Estimates, from a fitted model

Columns: ML-estimated modulus of compression [GPa]; ML-estimated enthalpy of formation [eV per atom]; ML-estimated thermal expansion coefficient [10⁻⁶/K]; ML-estimated Debye temperature [K]
TiPtNi2 | 221 -0.63 10.7 419
CsFeAsF | 32.4 -1.47 21.9 216
Ti2Fe3Si2Mo5C2 | 238 -0.46 8.3 488
LiCe2Ge4Si2 | 74 -0.60 13.8 292
Rb3Bi2Cl9 | 15.3 -1.58 33.2 157
Tm1.96Er0.04CoSb2 (P63mc, #186) | 81 -0.88 11.8 254
K9Mg2O7 | 39.4 -1.72 24.3 322
SnBMo (Cmcm, #63) | 168 -0.22 8.4 411
KTm0.23Pr0.77S2 | 43.0 -2.11 15.8 276
RbGaO2 | 74 -2.14 13.9 342
CdBrF | 40.4 -1.73 21.7 198
Co2Al | 166 -0.32 12.6 473
Rb2Fe2B2O7 | 57 -2.18 12.5 345
Ta0.2Pd0.8Si2 | 149 -0.33 9.3 355
Rb2Sn0.96Si0.04S3 | 17.3 -1.12 26.8 161
Cd2H3I | 16.1 -0.07 24.0 149
Eu6Zn2Se3SO23 | 105 -2.32 9.0 352
Mn3Cu0.3Pd0.7N0.92 (Pm-3m, #221) | 131 -0.36 12.6 386
YNb0.6Ta0.4O4 | 169 -3.52 9.2 476
Li4CuO3 | 81 -1.83 18.2 628
K2H6PtS6 | 16.1 -0.55 29.8 202
SrMn2 | 45.3 0.09 18.2 241
AsF3 | 9.1 -2.19 36.2 186
Fm-3m Mn0.21Cu0.79O | 134 -1.07 8.6 345